Estimates for ideal, clean interfaces

Calculations on a cubic ScPt₃(111)/hexagonal Re(0001) junction with surrogate r2SCAN+rVV10 yield a work of interfacial separation of 5.07 J m-2. Calculations on P-421m BaS3(001) on P4/mmm K2PdCl4(001) with surrogate r2SCAN+rVV10 yield a work of interfacial separation of 0.21 J m-2.